* NiCu14Si [Amm2]: ML-DFT-r2SCAN elastic constant (C12) 127 GPa
* LaSc4Cu9Si6 [#18]: ML-DFT-r2SCAN elastic constant (C12) 78 GPa
* Y2Nb6SnMo3Se7 [#216]: ML-DFT-r2SCAN elastic constant (C12) 74 GPa
* Zr6Ti4Nb3N6 [#123]: ML-DFT-r2SCAN elastic constant (C12) 137 GPa